Estimates, from a fitted model

# ML-estimated refractive index; ML-estimated energy gap [eV]; ML-estimated enthalpy of formation [eV/at.]
rhombohedral BiTi2LiO6 (R3c, rhombohedral): 2.43 3.36 -2.65
CdTe2H2O4: 2.07 3.26 -0.95
La2GeTeO4: 2.33 2.27 -2.86
CsScTiO4: 1.88 4.25 -3.26
Rb0.8K0.2Cl: 1.50 8.06 -2.25
Rb0.99Cs0.01ZnF3: 1.50 7.69 -2.86
Bi3S4Cl: 3.51 1.25 -0.48
Ge0.03B0.97: 2.96 1.73 -0.06
KAlN4H8: 1.59 4.52 -0.50
GeN2Ag6Cl2: 2.51 1.34 -0.03
tetragonal Ge2O8Sr2Ti (P4bm, tetragonal): 1.79 4.36 -2.77
AsH4FeF3: 1.66 3.29 -1.22
P2Se2O3: 1.88 3.60 -1.23
CsLiO4W: 1.65 5.15 -2.38
trigonal ZrH8Sb2F6 (P-3m1, trigonal): 1.73 4.19 -1.41
Mn0.2934Te0.6846Fe0.016Mg0.006CO3: 1.85 3.32 -1.33